These calculated values have been blurred a little, so none is exact

monoclinic HfO2, W replacing a Hf atom | approximate HSE06 | transition level above valence band (+1/0): 3.42 eV
monoclinic ZrO2 (P21/c), one Cl atom in place of a host O atom as a nearest neighbour of interstitial H | approximate HSE06 | defect-pair binding energy for Cl_O(0) + H_i(-1) → Cl_O–H_i(-1): 0.13 eV
α-Al2O3, C on the O site paired with a Cu_i interstitial | approximate HSE06 (remark: C_O–Cu_i(+7) may not be converged; C_O–Cu_i(+5) can rearrange into a lower defect; C_O–Cu_i(+5) may not be converged; the host may rearrange around C_O–Cu_i(+5); the host may rearrange around C_O–Cu_i(+7); a level of C_O–Cu_i may be missing) | +7/+5 level, VBM-referenced: 1.15 eV
zinc-blende GaAs (F-43m), Cu_Ga-Si_Ga pair | approximate HSE06 | transition level above valence band (0/-1): 0.39 eV
4H-silicon carbide, vanadium-on-Si substitution complexed with a Sc-on-Si substitution | approximate HSE | E_bind for (Sc_Si-vanadium_Si)[-] from Sc_Si[-] + vanadium_Si[0] (positive if bound): 0.62 eV
Hf0.5Zr0.5O2 in hafnia's polar orthorhombic form, with Hf and Zr in alternate (001) planes, -1 state of the H interstitial | approximate HSE06 | kinetic barrier to long-range diffusion (along [0 0 1]): 0.79 eV
β-Ga2O3, H_i interstitial beside the O vacancy | approximate HSE06 (remark: the atom fills the vacancy; at or just beyond a band edge in HSE06) | +1/-1 charge-state transition energy above the VBM: 4.23 eV
Si-I, As on Si's site next to Se on Si's site | approximate HSE06 | binding energy for all-neutral constituents: 1.32 eV